Predictions of a model fitted to DFT:

[ML-r2SCAN+rVV10] L21 Co2FeAl(110) on an orthorhombic BaTiO3(010) substrate (remark: this method failed a lab check): work of separation = 1.30 J/m^2
[ML-r2SCAN+rVV10] cubic BaS(100) on an orthorhombic NiSi(011) substrate (remark: this method failed a lab check): work of separation = 1.01 J/m^2
[ML-r2SCAN+rVV10] cubic SrTiO3(100) on a rock-salt CdO(100) substrate (remark: this method failed a lab check): work of separation = 1.62 J/m^2
[ML-r2SCAN+rVV10] cubic BaS(100) on a chalcopyrite AgAlTe2(101) substrate, coincidence cell 2 (remark: this method failed a lab check): work of separation = 0.47 J/m^2
[ML-r2SCAN+rVV10] tetragonal MoSi2(001) on a β-Mo2N(100) substrate (remark: this method failed a lab check): work of separation = 3.65 J/m^2
[ML-r2SCAN+rVV10] R-3m Ba3V2O8(01-12) on Pm-3m BaZrO3(100) (remark: this method failed a lab check): work of separation = 1.11 J/m^2
[ML-r2SCAN+rVV10] cubic VH2(111) on a cubic BeS(110) substrate (remark: this method failed a lab check): work of separation = 0.51 J/m^2
[ML-r2SCAN+rVV10] tetragonal YSi2(001) on a hexagonal Ti2InN(0001) substrate (remark: this method failed a lab check): work of separation = 4.09 J/m^2
[ML-r2SCAN+rVV10] orthorhombic SrCaSn(001) on a cubic CdSe(110) substrate (remark: this method failed a lab check): work of separation = 1.18 J/m^2
[ML-r2SCAN+rVV10] trigonal Ta2C(0001) on an orthorhombic SrV2O6(100) substrate (remark: this method failed a lab check): work of separation = 2.29 J/m^2
[ML-r2SCAN+rVV10] Fm-3m Rb2PtCl6(110) on Pm-3m Mg3NF3(100) (remark: this method failed a lab check): work of separation = 0.33 J/m^2
[ML-r2SCAN+rVV10] trigonal MgO2H2(0001) on an α-Ga(001) substrate (remark: this method failed a lab check): work of separation = 0.30 J/m^2
[ML-r2SCAN+rVV10] hexagonal WN(10-10) on an orthorhombic Si2N2O(110) substrate, coincidence cell 2 (remark: this method failed a lab check): work of separation = 1.65 J/m^2
[ML-r2SCAN+rVV10] P-6m2 WC(10-11) on R-3m PtCoO2(0001) (remark: this method failed a lab check): work of separation = 6.42 J/m^2
[ML-r2SCAN+rVV10] Im-3m Na(110) on P21 HfZrO4(001) [ferroelectric hafnia (100)] (remark: this method failed a lab check): work of separation = 0.86 J/m^2
[ML-r2SCAN+rVV10] body-centered tetragonal In(101) on an orthorhombic AgCu2PS4(010) substrate (remark: this method failed a lab check): work of separation = 0.50 J/m^2